Neural-network predictions for materials that may not exist.

Task: estimate the ML-r²SCAN+rVV10 with HSE06 band edges result for Ag(001) on Nb2O5(111) (B-type pentoxide structure).
Answer: Schottky barrier Φn 0.5 eV

Q: What does ML-DFT (r2SCAN) give for orthorhombic Cs₃Na₃MgCl₄F₄ [Pbca, #61]?
A: The CBM effective mass is 0.5 m_0.

Task: estimate the ML-r²SCAN+rVV10 result for the (101̄0) surface plane of trigonal Cu₁₁Ba₃Ge₄Sb₂S₁₀ [P3m1, #156].
Answer: specific surface energy 0.7 J m-2

Task: estimate the ML model of a dielectric-dependent hybrid + SOC result for CaHfO₃/KₓNa₁₋ₓNbO₃ (x = 0.5) on a (001) NdGaO₃ substrate (remark: this method failed a lab check).
Answer: valence band offset (first layer relative to the second layer) -0.2 eV

Task: estimate the ML-HSE06 + SOC result for Si/Si₀.₆₅₆₂₅Ge₀.₂₅Sn₀.₀₉₃₇₅ on a (001) AlP substrate (remark: this method failed a lab check).
Answer: conduction band offset (second layer relative to the first layer) 0.1 eV

Task: estimate the ML-HSE06 on a learned potential's paths result for La migration by the vacancy mechanism in La3SbO7 [Cmcm] (charge: 3, path: the easiest).
Answer: Em 2.0 eV

Q: What does ML-DFT (r2SCAN) give for an amorphous SiO₂/HfO₂ gate stack with 75% Sn–25% Tl oxide dipole layer (remark: a learned potential made the glass; this method failed a lab check; the HfO2 is largely crystalline)?
A: The Vth shift is -0.33 V.

Task: estimate the ML-r²SCAN+rVV10 result for monolayer Bi₂Se₃ on a HfSiS electrode.
Answer: energy per unit area to separate the interface into unrelaxed slabs 0.3 J m-2

Task: estimate the ML-r²SCAN with HSE06 band edges result for the ZrGa₂/InAs (001) contact (remark: this method failed a lab check).
Answer: Schottky barrier Φn -0.5 eV

Q: What does ML-r²SCAN+rVV10 give for HgCdBr3 [C2/m]?
A: The CBM effective mass is 0.6 m_0.

Task: estimate the ML-DFT (r2SCAN) result for monoclinic Ca₂HfInGa₃O₁₀ [C2/m, #12].
Answer: estimated VBM–CBM gap 3.5 eV

Task: estimate the ML-r²SCAN+rVV10 with HSE06 band edges result for Rh (111)/YPO₄ (100) (zircon structure).
Answer: Schottky barrier Φn 4.0 eV